Surrogate-model predictions

{"compound": "baddeleyite-type HfO2", "system": "nearest-neighbor pair of a Ni atom at an interstitial site and a F interstitial", "method": "surrogate HSE06", "remark": "shallow levels aren't counted", "transition level for -2/-3 relative to the VBM [eV]": 5.6}